Surrogate-model predictions

ML-r2SCAN+rVV10 predicts that AlGa₃N₄(010) [wurtzite (11-20)] covered by TiGa₃(112) (remark: this method failed a lab check: work of separation) has a work of separation of 2.32 J/m².